{"compound": "Na(110) on top of MoSi2(001) (molybdenum disilicide type)", "method": "ML-r2SCAN+rVV10", "remark": "this method failed a lab check", "work of adhesion (lesser of the work of separation and twice the metal surface energy) [J m-2]": 0.53}
{"compound": "Cu(001) on top of Ti-terminated Ti5Si3(10−11) (Mn5Si3 type)", "method": "ML-r2SCAN+rVV10", "remark": "this method failed a lab check", "work of adhesion (lesser of the work of separation and twice the metal surface energy) [J m-2]": 3.36}
{"compound": "Cu(001) on top of TiSi2(010) (C54 structure)", "method": "ML-r2SCAN+rVV10", "remark": "this method failed a lab check", "work of adhesion (lesser of the work of separation and twice the metal surface energy) [J m-2]": 3.16}
{"compound": "Ir(001) on Ti-ended Ti5Si3(0001) (Mn5Si3 structure)", "method": "ML-r2SCAN+rVV10", "remark": "this method failed a lab check", "work of adhesion (lesser of the work of separation and twice the metal surface energy) [J m-2]": 5.5}
{"compound": "Os(0001) on top of Ti-terminated Ti2AlC(0001) (211 MAX type)", "method": "ML-r2SCAN+rVV10", "remark": "this method failed a lab check", "work of adhesion (lesser of the work of separation and twice the metal surface energy) [J m-2]": 6.0}
{"compound": "Pd(111) on top of GeO2(0001) (quartz structure)", "method": "ML-r2SCAN+rVV10", "remark": "this method failed a lab check", "work of adhesion (lesser of the work of separation and twice the metal surface energy) [J m-2]": 0.493}
{"compound": "Ir(111) on top of W-terminated W2B(001) (CuAl2 type)", "method": "ML-r2SCAN+rVV10", "remark": "this method failed a lab check", "work of adhesion (lesser of the work of separation and twice the metal surface energy) [J m-2]": 6.2}
{"compound": "Zn(0001) on top of Zr-terminated SrZrO3(101) (orthorhombic perovskite type)", "method": "ML-r2SCAN+rVV10", "remark": "this method failed a lab check", "work of adhesion (lesser of the work of separation and twice the metal surface energy) [J m-2]": 0.81}
{"compound": "Ta(110) on WO3(−101) (monoclinic tungsten trioxide structure)", "method": "ML-r2SCAN+rVV10", "remark": "this method failed a lab check", "work of adhesion (lesser of the work of separation and twice the metal surface energy) [J m-2]": 2.23}
{"compound": "Fe(110) on top of C(0001) (graphite structure)", "method": "ML-r2SCAN+rVV10", "remark": "this method failed a lab check", "work of adhesion (lesser of the work of separation and twice the metal surface energy) [J m-2]": 0.72}
{"compound": "Cu(111) on top of TiSi2(111) (C49 structure)", "method": "ML-r2SCAN+rVV10", "remark": "this method failed a lab check", "work of adhesion (lesser of the work of separation and twice the metal surface energy) [J m-2]": 2.70}
{"compound": "Ta(110) on MgB-ended MgB2(10−14) (aluminium diboride structure)", "method": "ML-r2SCAN+rVV10", "remark": "this method failed a lab check", "work of adhesion (lesser of the work of separation and twice the metal surface energy) [J m-2]": 3.39}
{"compound": "CuAu(101) on Li2SiO3(100) (lithium metasilicate structure)", "method": "ML-r2SCAN+rVV10", "remark": "this method failed a lab check", "work of adhesion (lesser of the work of separation and twice the metal surface energy) [J m-2]": 0.51}
{"compound": "Pt(001) on YF3(010) (β-YF3 structure)", "method": "ML-r2SCAN+rVV10", "remark": "this method failed a lab check", "work of adhesion (lesser of the work of separation and twice the metal surface energy) [J m-2]": 0.461}
{"compound": "Sb(0001) on top of VB(111) (CrB type)", "method": "ML-r2SCAN+rVV10", "remark": "this method failed a lab check", "work of adhesion (lesser of the work of separation and twice the metal surface energy) [J m-2]": 0.60}
{"compound": "Ag(001) on OsB2(210) (ruthenium diboride structure)", "method": "ML-r2SCAN+rVV10", "remark": "this method failed a lab check", "work of adhesion (lesser of the work of separation and twice the metal surface energy) [J m-2]": 2.31}
{"compound": "Bi(0001) on LaOCl(001) (matlockite structure)", "method": "ML-r2SCAN+rVV10", "remark": "this method failed a lab check", "work of adhesion (lesser of the work of separation and twice the metal surface energy) [J m-2]": 0.235}
{"compound": "Sr(111) on top of C-terminated Ti3AlC(111) (antiperovskite type)", "method": "ML-r2SCAN+rVV10", "remark": "this method failed a lab check", "work of adhesion (lesser of the work of separation and twice the metal surface energy) [J m-2]": 0.86}
{"compound": "Pt(111) on top of MoN(10−10) (δ-MoN type)", "method": "ML-r2SCAN+rVV10", "remark": "this method failed a lab check", "work of adhesion (lesser of the work of separation and twice the metal surface energy) [J m-2]": 3.03}
{"compound": "TiN(001) on top of Ta-terminated TaB2(0001) (aluminium diboride type)", "method": "ML-r2SCAN+rVV10", "remark": "this method failed a lab check", "work of adhesion (lesser of the work of separation and twice the metal surface energy) [J m-2]": 3.04}
{"compound": "Sr(111) on top of BaWO4(001) (scheelite type)", "method": "ML-r2SCAN+rVV10", "remark": "this method failed a lab check", "work of adhesion (lesser of the work of separation and twice the metal surface energy) [J m-2]": 0.60}
{"compound": "TiAl(101) on top of O-terminated PdCoO2(0001) (delafossite type)", "method": "ML-r2SCAN+rVV10", "remark": "this method failed a lab check", "work of adhesion (lesser of the work of separation and twice the metal surface energy) [J m-2]": 4.04}
{"compound": "Ru(0001) on top of NbB(010) (CrB type)", "method": "ML-r2SCAN+rVV10", "remark": "this method failed a lab check", "work of adhesion (lesser of the work of separation and twice the metal surface energy) [J m-2]": 5.1}
{"compound": "Cd(0001) on top of CaMoO4(112) (scheelite type)", "method": "ML-r2SCAN+rVV10", "remark": "this method failed a lab check", "work of adhesion (lesser of the work of separation and twice the metal surface energy) [J m-2]": 0.413}